# Properties predicted by machine learning for materials that may not exist (not calculations)

* (221)-oriented Mn5Ru3 surface (Cmmm): ML-r2SCAN work function φ 4.62 eV
* Bi2(PoO4)(TeO3)2 (C2/c), Te vacancy, in the growth that favours it most: ML-r2SCAN with HSE06 band edges (remark: further charges may be stable) ΔHf (EF = E_VBM + Eg/2) 4.01 eV
* Mn3Pd/a-ZrO2: ML-r2SCAN (remark: a learned potential made the glass; this method failed a lab check) effective work function 4.34 eV
* (10-12)-oriented MgAl2Ga2 surface (P-3m1): ML-r2SCAN+rVV10 work function φ 4.12 eV
* SrGeTeO6(11-22)/Zr3GeO8(001): ML-r2SCAN+rVV10 (remark: this method failed a lab check) ideal work of separation (W_sep) 1.41 J m-2
* Lu3Ga5O12 garnet, point defect Ce_Lu: ML-r2SCAN with HSE06 band edges (remark: further charges may be stable) charge-state transition level (+1/0) referenced to the VBM 3.19 eV
* LaAl0.25Lu0.75O3/NaNbO3 on KTaO3(001): an ML model of a dielectric-dependent hybrid + spin-orbit coupling (remark: this method failed a lab check) conduction band offset ΔEc (positive if lower in LaAl0.25Lu0.75O3) -3.58 eV
* (11-2)-oriented IrAg5 surface (C2/m): ML-r2SCAN energy of nitrogen adsorption with the regularized-restored SCAN (r²SCAN) functional 0.46 eV
* monoclinic Tb2O3, at 300 K: ML-r2SCAN lattice contribution to thermal conductivity in the isotopically pure limit 3.7 W/m-K
* Pd3Zn4 (R-3m): ML-r2SCAN shear modulus μ 36.5 GPa
* Si32.5Al6.6O32.9N28 glass: ML-r2SCAN+rVV10 (remark: a learned potential made the glass) tensile modulus 161 GPa
* Se-As-Ge glass (32 at.% As and 9 at.% Ge, balance Se): ML-r2SCAN+D3 (remark: a learned potential made the glass) formation energy E_f -0.06 eV atom⁻¹
* ML arsenene/nickel monoaluminide (110) interface: ML-r2SCAN+rVV10 unrelaxed separation energy per unit area 1.11 J m-2
* MgFe4(AsO4)4 (P1): ML-HSE06 predicted Eg 1.88 eV
* Tm2Co3Tc (P63/mmc), (10-10) surface: an ML model of the study of adsorption in HSE06+D4 (starting from r2SCAN's structures) N adsorption energy (HSE06+D4) -2.25 eV
* ZnAlAsSe (Pmn21): ML-HSE06 predicted Eg 2.47 eV
* FrLiCdBr4 (Imma), migration of the lithium vacancy, ion charge: 1, path: the easiest: ML-HSE06 on a learned potential's paths migration barrier 0.27 eV
* amorphous Ni73Te27 oxide: ML-r2SCAN+rVV10 (remark: a learned potential made the glass) tensile modulus 74 GPa
* Zn2Al3Sb3S2 (Cmc2_1): ML-r2SCAN+rVV10 shear modulus μ 29.9 GPa
* (103)-oriented Ba2HfTe2S2 surface (I4/mmm), from the bulk band edges: ML-r2SCAN+rVV10 ionization potential 4.89 eV
* Li2PbF6 (P-31m): ML-r2SCAN r2SCAN-calculated ε_inf 2.43
* LaAgZnAl (F-43m): ML-r2SCAN predicted Eg 0.00 eV
* La2Co2Si (R-3m), single Si ↔ Co site swap, charge: 0: ML-r2SCAN energy required to interchange two atoms on nearby lattice sites 1.24 eV
* Ca8NiCu2 (C2/m): ML-r2SCAN+rVV10 bulk modulus B 24.2 GPa
* amorphous Si19Ge44Te37: ML-r2SCAN+rVV10 (remark: a learned potential made the glass) density ρ 4.93 g/cm3
* GdSbSiO6 (P312), at 300 K: ML-r2SCAN lattice contribution to thermal conductivity in the isotopically pure limit 12.0 W/m-K
* tin indium germanium aluminum oxide glass (Sn0.43In0.28Ge0.19Al0.1O1.81): ML-r2SCAN+rVV10 (remark: a learned potential made the glass) density ρ 6.03 g/cm3
* LiCe2CuO2Te2 (C2): ML-r2SCAN electronic dielectric constant 7.57
* GaAl3N4 (Cm), N migration by the vacancy mechanism, charge: -3, path: the easiest: ML-r2SCAN on a learned potential's paths migration barrier 2.97 eV
* junction between AlGaAs (Al content 18.75%) and germanium on a (001) GaAs substrate: ML-HSE06 + spin-orbit coupling (remark: this method failed a lab check) conduction band offset ΔEc (positive if lower in Al0.1875Ga0.8125As) -0.10 eV
* BiMn(AsO4)2 (I-4m2): ML-r2SCAN+U shear modulus μ 42.4 GPa
* Tl2WO3(TeO3) (P321), Tl on Te's site, in the growth that favours it most: ML-r2SCAN with HSE06 band edges (remark: further charges may be stable) ΔHf (EF = E_VBM + Eg/2) 1.62 eV